Properties predicted by machine learning for known or invented materials (not calculations):

[ML-r²SCAN] HfGe5Ir4Au4 (Pmm2): bulk modulus K = 164 GPa
[ML-HSE] changchengite (IrBiS), F atom occupying a S lattice site (FS) (remark: further charges may be stable): (+1/0) thermodynamic transition level above the valence band edge = 1.21 eV
[ML-r2SCAN+rVV10] Ru(0001)/WSi2(110) (molybdenum disilicide type) (remark: this method failed a lab check): reversible work per unit area to separate the interface into two free surfaces = 5.19 J/m²
[ML-r²SCAN] Ni3Mo on amorphous Al2O3 with 4.5 O/nm² between them (remark: a learned potential made the glass): unrelaxed work of adhesion = 2.13 J/m²
[ML-r²SCAN] Ca3RhPd2 (Cmmm): bare plasma frequency ωpl = 4.18 eV
[ML-HSE] CaCd2O3 (#1), (010) facet, from the bulk band edges: IP = 5.64 eV
[ML-r2SCAN+rVV10] SnSeO bilayer (remark: this method failed a lab check): energy per unit area required to separate the layers = 0.270 J/m²
[ML-r2SCAN+rVV10] glassy Si0.9Li0.07Ti0.03Ox (remark: a learned potential made the glass): elastic modulus (E) = 66 GPa